Approximate values from a learned model for known or invented materials (not simulated directly):

According to ML-r²SCAN, CaCu27Ge4Ru2N (Cmcm) has a mean acoustic wave velocity of 2.80 km s⁻¹. According to ML-r²SCAN+rVV10, CsLiBr2 (P4/nmm) has an electron mass parallel to the c-axis of 0.38 m_e.